{"formula": "monoclinic CrNbO5", "sg": "P2_1/c", "xc": "ML-LDA", "ΔH_f [eV per atom]": -2.3}
{"formula": "trigonal Cu2MgS2", "sg": "P-3m1", "xc": "ML-r2SCAN", "compression modulus [GPa]": 92}